Approximate values from a learned model (not first-principles results):

Task: estimate the ML-r2SCAN+rVV10 result for Sr2GeSe2O2 [No. 40].
Answer: elastic constant C33 89 GPa

Q: What does ML-r2SCAN meta-GGA give for Be2MoO4(TeO3) [P21]?
A: The elastic constant C33 is 83 GPa.

Q: What does ML-r2SCAN meta-GGA give for Sc3Al5SbIr6 [No. 128]?
A: The elastic constant C33 is 245 GPa.

Task: estimate the ML-r2SCAN+rVV10 result for Sc3Si4Bi3 [No. 47].
Answer: elastic constant C33 83 GPa

Q: What does ML-r2SCAN meta-GGA give for Ca5Ga2Sn [No. 140]?
A: The elastic constant C33 is 46 GPa.

Q: What does ML-r2SCAN meta-GGA give for NbTiY [I4/mmm]?
A: The elastic constant C33 is 113 GPa.

Task: estimate the ML-r2SCAN+rVV10 result for Ba7SrPd3 [No. 8].
Answer: elastic constant C33 19 GPa

Task: estimate the ML-r2SCAN meta-GGA result for Sr4Co3C5 [No. 2].
Answer: elastic constant C33 122 GPa

Task: estimate the ML-r2SCAN+rVV10 result for La10H16Li4N2O10 [No. 2].
Answer: elastic constant C33 137 GPa

Task: estimate the ML-r2SCAN meta-GGA result for Ti2NCuPt2Zn2 [No. 115].
Answer: elastic constant C33 234 GPa

Task: estimate the ML-r2SCAN meta-GGA result for Y2Cu6Mn [No. 36].
Answer: elastic constant C33 154 GPa

Q: What does ML-r2SCAN meta-GGA give for La3Zr2TaB6 [No. 42]?
A: The elastic constant C33 is 158 GPa.

Task: estimate the ML-r2SCAN+U result for K8Fe2O7 [No. 14].
Answer: elastic constant C33 69 GPa

Task: estimate the ML-r2SCAN meta-GGA result for Mg2Zr3Ti2SnAu3 [No. 25].
Answer: elastic constant C33 183 GPa

Task: estimate the ML-r2SCAN meta-GGA result for Ti28V9Pt11Rh3 [No. 123].
Answer: elastic constant C33 271 GPa

Q: What does ML-r2SCAN meta-GGA give for Zr2AgP2 [No. 12]?
A: The elastic constant C33 is 191 GPa.

Q: What does ML-r2SCAN meta-GGA give for Zr5NiAg4 [No. 123]?
A: The elastic constant C33 is 143 GPa.

Task: estimate the ML-r2SCAN meta-GGA result for Nb4ZnGa5 [No. 12].
Answer: elastic constant C33 251 GPa

Task: estimate the ML-r2SCAN meta-GGA result for CsK2FeSe3 [No. 186].
Answer: elastic constant C33 33 GPa

Q: What does ML-r2SCAN+rVV10 give for Ba2CdTe4 [No. 35]?
A: The elastic constant C33 is 47 GPa.

Task: estimate the ML-r2SCAN meta-GGA result for Nd2Ni2O5 [Pbam].
Answer: elastic constant C33 286 GPa

Q: What does ML-r2SCAN meta-GGA give for Y2ZrIr4Sb3 [No. 115]?
A: The elastic constant C33 is 218 GPa.

Task: estimate the ML-r2SCAN meta-GGA result for LaCuInGa2 [Imm2].
Answer: elastic constant C33 126 GPa

Task: estimate the ML-r2SCAN+rVV10 result for Pr3Ge2As2P2S6 [No. 6].
Answer: elastic constant C33 96 GPa